Machine-learning estimates, not calculations

formula	theory	remark	work of separation W_sep [J m⁻²]
hexagonal Tc(0001)/hexagonal Cr₂AlC(0001) interface	estimated r²SCAN+rVV10	-	6.05
cubic LaB₆(111)/trigonal MgBe₂N₂(0001) interface	estimated r²SCAN+rVV10	this method failed a lab check: work of separation	1.22
orthorhombic Pt₃Ge₂(100)/TiAl3-type NbGa₃(101) interface	estimated r²SCAN+rVV10	-	3.1
rhombohedral Y₂C(0001)/hexagonal HfB₂(0001) interface	estimated r²SCAN+rVV10	-	4.27